Please note that all values here are machine-learned estimates of the indicated method's results, not actual calculations or measurements. Some random noise has been added.

Estimated relaxed work of separation for Ti(0001) on WC-ended ζ-Fe2N-type W2C(110) with C at an areal density of 7.5 nm^-2 trapped beneath the film (remark: this method has passed no lab check, and failed one on pairs that react) (surrogate r2SCAN+rVV10): about 7.0 J/m².
Within surrogate r2SCAN+rVV10, the relaxed film-substrate work of separation for a layer of Mo(110) on a substrate of CaO(110) (rock salt structure) with Cr at a dose of 6.2e14 cm^-2 sandwiched between them (remark: this method failed a lab check: a work of adhesion's change between two substrates) comes to 2.7 J/m2.
As for AgMg(110)/baddeleyite-type ZrO2(111) with 2/3 ML of O between film and substrate (remark: this method failed a lab check: a work of adhesion's change between two substrates), the relaxed separation work (lower of the values for leaving the impurity on the film or on the substrate) with surrogate r2SCAN+rVV10 comes out at about 1.7 J/m².
We report the surrogate r2SCAN segregation energy (energy change on moving the dopant from inside the semiconductor to its most stable interface site) for interstitial S at an interface site in the Sr/Ge(111) stack (remark: an idealized interface) as -2.92 eV.
The table lists the surrogate r2SCAN+rVV10 work of separation for a layer of Ca(111) on a substrate of C-ended WC(0001) (tungsten carbide structure) with 0.86 ML of Cl sandwiched between them (remark: this method has passed no lab check, and failed one on pairs that react) as 3.8 J/m2.
Turning to one Co atom in an interstitial position at the TiCu2Al (relaxed from COD 1541231)/Si(110) interface (remark: an idealized interface), the surrogate r2SCAN segregation energy (dopant energy at the best interface site minus that inside the semiconductor) amounts to -2.4 eV.
Checked the surrogate HSE06 defect binding energy (pair and separate parts all uncharged, positive means bound) for the V_W defect in monolayer WSe2 after capturing the F adatom and got 1.6 eV.
For the pairwise binding energy for one Ca atom in place of a host Ge atom as a nearest neighbour of one Mn atom in place of a host Ge atom in germanium (remark: all defects neutral), the surrogate HSE06 value is 1.7 eV.
Next is the vacancy-centred TeNV cluster in Si (remark: all defects neutral), where surrogate HSE06 puts the total cluster binding energy at 5.8 eV.
This section concerns Al on a host lattice site at the interface between ErGa2 and SiGe(001) (remark: an idealized interface), whose dopant segregation energy (best interface site relative to the semiconductor interior, negative if the interface is preferred) in surrogate r2SCAN is -1.2 eV.
As for the W_i defect added to the AlV cluster in germanium, the sequential binding energy (energy with which the preformed neutral cluster holds one further neutral interstitial) with surrogate HSE06 comes out at 2.6 eV.
